Output of a DFT surrogate for possibly hypothetical materials (not calculations)

formula; method; free energy of grain boundary segregation [eV]
La in the Ag matrix (T = 400 K); ML-DFT-r2SCAN; -1.00
O in the Ru matrix (T = 600 K); ML-DFT-r2SCAN; -1.46
Ca in the Ni matrix (T = 400 K); ML-DFT-r2SCAN; -1.65
O in Ti at 650 K; ML-DFT-r2SCAN; -0.08
Ba in Cu at 450 K; ML-DFT-r2SCAN; -2.33
H in the Ag matrix (T = 750 K); ML-DFT-r2SCAN; 0.01
Cd in the Ta matrix (T = 700 K); ML-DFT-r2SCAN; -0.41
Y in the Mo matrix (T = 800 K); ML-DFT-r2SCAN; -1.41
Au in Al at 400 K; ML-DFT-r2SCAN; -0.47
Ba in the Al matrix (T = 400 K); ML-DFT-r2SCAN; -2.27
O in the W matrix (T = 850 K); ML-DFT-r2SCAN; -3.12
W in the Al matrix (T = 700 K); ML-DFT-r2SCAN; -0.35